{"formula": "amorphous Ge19Se70S11", "xc": "ML-DFT (r2SCAN)", "remark": "a learned potential made the glass", "low-frequency dielectric constant": 7.33}
{"formula": "amorphous Mo61Nb20Bi19 oxide", "xc": "ML-DFT (r2SCAN)", "remark": "a learned potential made the glass", "low-frequency dielectric constant": 17.3}
{"formula": "amorphous Zn41In32Sn21Ga6 oxide", "xc": "ML-DFT (r2SCAN)", "remark": "a learned potential made the glass", "low-frequency dielectric constant": 14.9}
{"formula": "amorphous Zr46Al34Nb16Hf4 oxide", "xc": "ML-DFT (r2SCAN)", "remark": "a learned potential made the glass", "low-frequency dielectric constant": 18.6}
{"formula": "a-GeSeS (atomic ratio Ge:Se:S = 3:78:19)", "xc": "ML-DFT (r2SCAN)", "remark": "a learned potential made the glass", "low-frequency dielectric constant": 7.21}
{"formula": "amorphous La12Ge13Se28Te47", "xc": "ML-DFT (r2SCAN)", "remark": "a learned potential made the glass", "low-frequency dielectric constant": 21.9}
{"formula": "amorphous Ta51Al36Hf13 oxide", "xc": "ML-DFT (r2SCAN)", "remark": "a learned potential made the glass", "low-frequency dielectric constant": 14.1}
{"formula": "a-P14.7Lu11.1Sn6.9O67.3", "xc": "ML-DFT (r2SCAN)", "remark": "a learned potential made the glass", "low-frequency dielectric constant": 9.1}
{"formula": "a-Nb15.1Si8.9Ge6.8O69.2", "xc": "ML-DFT (r2SCAN)", "remark": "a learned potential made the glass", "low-frequency dielectric constant": 10.1}
{"formula": "amorphous As43S57", "xc": "ML-DFT (r2SCAN)", "remark": "a learned potential made the glass", "low-frequency dielectric constant": 9.0}
{"formula": "a-Zr16.2Al12.9Bi7.7O63.2", "xc": "ML-DFT (r2SCAN)", "remark": "a learned potential made the glass", "low-frequency dielectric constant": 19.4}
{"formula": "a-FeSiO (atomic ratio Fe:Si:O = 18:47:35, ρ = 2.087 g/cm³)", "xc": "ML-DFT (r2SCAN)", "remark": "a learned potential made the glass", "low-frequency dielectric constant": 10.7}